compound; symmetry; case; theory; remark; result
a-Al2O3–crystalline In interface; -; -; ML-r²SCAN; "a learned potential made the glass; this method failed a lab check"; eWF 4.0 eV
amorphous Pr0.5Mg0.5O0.91N0.23 on monolayer WSe2; -; -; ML-r²SCAN with hybrid band edges; "a learned potential made the glass; this method failed a lab check; 4f levels left out"; conduction-band offset ΔE_c (barrier for electrons) 2.2 eV
N2 O1 Zr2; C2/c; (110) facet; ML-r²SCAN; -; VBM depth below vacuum 5.4 eV
1L PdS2 in contact with graphite; -; -; ML-r²SCAN+rVV10 with HSE06 band edges; this method failed a lab check; Φ_Bn 0.7 eV
Mg5 O9 P2 V1; Ibam; -; ML-r²SCAN+U; -; average electron effective mass 0.5 m0
Ge2SeO; P21/m; O and Se on each other's sites, charge: 0; ML-r²SCAN+rVV10; -; antisite pair formation energy (nearby sites) 1.3 eV
Co1 Rh1 Sb1; I-4m2; -; ML-r²SCAN+rVV10; -; formation enthalpy -0.1 eV per atom
Ga1 Si2; Cmcm; (110) facet; ML-GGA-PBEsol; -; work function φ 4.5 eV